Values estimated by a neural network for materials that may not exist (not first-principles results).

Compound & Space group & Functional & Bulk modulus K [GPa] \\
\hline
Ag2 Al2 Ca1 & No. 129 & ML-r2SCAN & 69 \\
C3 Cl2 La3 & No. 14 & ML-r2SCAN & 55 \\
Ge1 Mn3 Sc2 & No. 40 & ML-r2SCAN & 73 \\
Al3 C1 Ge1 Mn2 & No. 194 & ML-r2SCAN & 114 \\
F4 K2 O3 W1 & No. 36 & ML-r2SCAN+rVV10 & 28.4 \\
Cu13 Ga14 Hf1 La2 & No. 123 & ML-r2SCAN & 110 \\
Be3 I44 Rh18 Sr2 & No. 2 & ML-PBEsol & 16.4 \\
Cu1 O6 Pt2 Sr1 & No. 65 & ML-r2SCAN+U & 190 \\
Ge1 La4 Sb1 & No. 11 & ML-r2SCAN & 44.4 \\
Y5Zn4 & P63/mcm & ML-r2SCAN & 59 \\
C4 Hf2 Ta1 Y1 & No. 166 & ML-PBEsol & 233 \\
N6 Ti4 Y1 & No. 12 & ML-r2SCAN & 219 \\
Ge2 O11 Rb1 Sc1 Sn3 & No. 6 & ML-r2SCAN & 69 \\
Cr1 O6 S1 Tm1 & No. 163 & ML-r2SCAN & 189 \\
Al3 Co1 Cu2 Hf3 & No. 189 & ML-r2SCAN & 145 \\
Mg3 O4 Zn1 & No. 221 & ML-r2SCAN+rVV10 & 177 \\